# Machine-learning estimates

Q: What does ML-r²SCAN give for BaCd$_3$Se$_4$ (space group I-42m) (temperature: 300 K)?
A: The frequency below which heat is carried (50%) is 26 cm-1.